Approximate values: calculated results with some random noise added.

Method: approximate HSE06; property: binding energy (positive if they attract) (between neutral defects); structure: the (Al$_\text{Zn}$–Sn$_\text{In}$) defect complex in indium gallium zinc oxide (InGaZnO$_{4}$) (P2/m, monoclinic, an ordered alloy); value: about -0.07 eV.
The binding energy (positive if they attract) (between neutral defects) that approximate HSE06 assigns to Li on Zn's site next to Sn on Ga's site in InGaZnO4 (P2/m, an ordered alloy) is 2.21 eV.
The approximate r2SCAN prediction for the activation energy of diffusion of migration of the In$_\text{Ti}$–Vac$_\text{Ti}$ pair in hcp titanium (P6$_{3}$/mmc, hexagonal) is about 2.62 eV.
In the approximate HSE06 description of Sc on Hf's site next to Sr on Hf's site in HfZrO4 (Pc, an ordered alloy), the metastable transition level above valence band (-2/-3) is about 0.81 eV.
For interstitial Ca diffusion in wurtzite beryllium monoxide (P6$_{3}$mc, hexagonal, +2 charge state) (remark: r2SCAN's barrier changed by +0.30 eV from the smaller supercell to the larger, so it may not be converged in the cell's size), we find the approximate r2SCAN migration barrier (within the (0 0 1) plane) to be about 1.99 eV.
Using approximate r2SCAN+rVV10 with HSE06 band edges, we find that the hole barrier for Fm-3m Ag(111) on Cmc21 K2Se3(110) (remark: this method failed a lab check: a barrier's change between two metals on one substrate) is about 0.3 eV.
Next is the B-on-Ge defect in atomic layer 3 (site 3, next to 3 Ge and 1 Si atoms) of the Si$_{0.5}$Ge$_{0.5}$/amorphous Ti$_{0.50}$(Si,Ge)0.50 junction, sample 13, where approximate HSE06+SOC puts the segregation energy from the bulk at -0.41 eV.
The approximate HSE06 number for the metastable transition level above valence band (+2/+1) of the (Y$_\text{Ca}$–H$_\text{i}$) defect complex in calcium difluoride (CaF$_{2}$) (Fm$\bar{3}$m, cubic) (remark: Y_Ca–H_i(+2) is lower with its parts further apart) is about 5.63 eV.
In the approximate r2SCAN with HSE06 band edges description of the NiSb$_{2}$/diamond(001) interface (remark: this method failed its lab check), the electron barrier is 4.80 eV.
The approximate r2SCAN value of the partition energy (inside AlN less inside GaN) for Sc in place of Al or Ga at the interface of AlN on GaN(0001) (2.85×10¹⁴ per cm²) is -0.31 eV.
The entry for the trigonal Pr$_{2}$O$_{3}$(0001)/rhombohedral GeSb$_{2}$Te$_{4}$(0001) heterojunction (remark: 4f levels left out) records the approximate r2SCAN+rVV10 with HSE06 band edges conduction offset (film less substrate) as about 2.14 eV.
For the Sr$_{5}$Ge$_{3}$/Ge(001) interface, the electron barrier expected from approximate r2SCAN with HSE06 band edges is 0.63 eV.
Here the electron barrier for the Pt$_{2}$Si/Si(110) interface, with Te segregated at the interface (remark: this method failed its lab check) is given by approximate r2SCAN with HSE06 band edges as about 0.37 eV.
The metastable transition level below conduction band (+1/0) that approximate HSE06 assigns to the (H$_\text{i}$–H$_\text{i}$) defect complex in wurtzite aluminium nitride (P6$_{3}$mc, hexagonal) is 6.03 eV.
In the case of Cd on Ga's site next to a vacancy of P in zinc-blende GaP (F-43m) (remark: v_P can rearrange into a lower defect), the binding energy (positive if they attract) (between neutral defects) from approximate HSE06 is 2.29 eV.
The short answer is that the approximate r2SCAN+rVV10 with HSE06 band edges conduction offset (film less substrate) for P21/c Sr2B2O5(101) on P42/mnm GeO2(100) is about 6.16 eV.
The table lists the approximate HSE06 energy relative to the main interface site (in place of Ge, in the first atomic layer of Ge) for B in place of Ge at the interface of GaAs on Ge(001) (1.55×10¹⁴ per cm²) as about 0.05 eV.
Here the unrelaxed work of separation for monolayer ZrS$_{2}$ supported on ZrSiSe is given by approximate r2SCAN+rVV10 as 0.01 J/m².
